Al3CaLiN4 [I41/a] | ML-HSE | estimated band gap: 4.43 eV
As4CaFrGeSn3 [R-3m] | ML-HSE | estimated band gap: 0.00 eV
Bi4CuFe8O20Pd [P-62c] | ML-GW (G0W0@r2SCAN) | estimated band gap: 1.54 eV
K3NaO8Se2 [P-3m1] | ML-HSE | estimated band gap: 5.95 eV
Al2LiMg6Se [P1] | ML-HSE | estimated band gap: 0.00 eV
Au2O3S11Se4Sr3 [I4/m] | ML-HSE | estimated band gap: 2.24 eV
BaAu2AgPd [Immm] | ML-HSE | estimated band gap: 0.00 eV
Ba2F24SbV3 [P1] | ML-GW (G0W0@r2SCAN) | estimated band gap: 7.21 eV
Bi4InTe5Y10 [I4/m] | ML-HSE | estimated band gap: 0.00 eV
FeGeMg2O8W [Pmna] | ML-PBE0 | estimated band gap: 3.08 eV
CoGeZn [Pmmm] | ML-HSE | estimated band gap: 0.00 eV
AgInMgS3 [Cm] | ML-DD-r2SCANH with spin-orbit coupling | estimated band gap: 2.30 eV
FePdSi2Zr [I-4m2] | ML-HSE | estimated band gap: 0.00 eV
S2Se [P-3m1] | ML-HSE06+D3 | estimated band gap: 0.67 eV
C16H12F2O2 [P-1] | ML-HSE | estimated band gap: 3.72 eV
B4O6Tl [R-3] | ML-HSE | estimated band gap: 3.96 eV